Estimates from a network trained on simulations for possibly hypothetical materials

[ML-r²SCAN+rVV10, quasi-harmonic to first order] Ba6Bi3P (P2_1/c): r2SCAN-calculated average linear thermal expansivity at room temperature = 13 ppm/°C
[ML-r2SCAN] Fe3Y4(001) slab (C2/m): E_vac − EF = 3.0 eV
[ML-HSE06] Ba2LaSe3 (P-3m1): predicted band gap Eg = 0.0 eV
[ML-r²SCAN+rVV10] Cs3LiMg2Ge2O8 (Pca2_1), temperature: 300: κL (avg., isotopically pure, 300 K, r2SCAN-BTE) = 1.1 W/m-K
[an ML model of the study of a defect (r²SCAN+rVV10, against HSE06's band edges)] FeSeS (Pmn21), interstitial Cu (remark: further charges may be stable): defect formation energy for a midgap Fermi level, minimized over the allowed atomic chemical potentials = 2.8 eV
[an ML model of a learned potential] a-Ga5As12Te83: density = 5.7 g/cc
[ML-DD-RSH-CAM] TlRe3Te4Cl2 (P-1), Cl monovacancy (remark: further charges may be stable): (+/0) thermodynamic transition level above the valence band edge = 1.1 eV
[ML-r²SCAN+rVV10] Sr4Ta2NiTe8Ir2 (Cm): G = 21 GPa
[ML-r²SCAN+U] Ni5OF8 (P3): electron effective mass = 10 m₀
[ML-r2SCAN] Zn4Os7B6 (Im-3m): predicted band gap Eg = 0.0 eV
[ML-r²SCAN on a learned potential's paths] PdBi (P6_3/mmc), Pd diffusing interstitially, path: the easiest: activation barrier for hopping = 0.5 eV
[ML-r²SCAN with HSE06 band edges] CaTe2S2 (P-3m1), Te on Ca's site (remark: further charges may be stable): (0/-) thermodynamic transition level above the valence band edge = 0.9 eV